Estimated by a model fitted to DFT

Q: What does ML-predicted r2SCAN+rVV10 give for the PrCd(100)/SiGe(110) interface (remark: this method failed a lab check: work of separation)?
A: The work of separation is 2.63 J/m².

Task: estimate the ML-predicted r2SCAN+rVV10 result for the TbTe(100)/GaAs(100) interface (remark: this method failed a lab check: work of separation).
Answer: work of separation 1.07 J/m²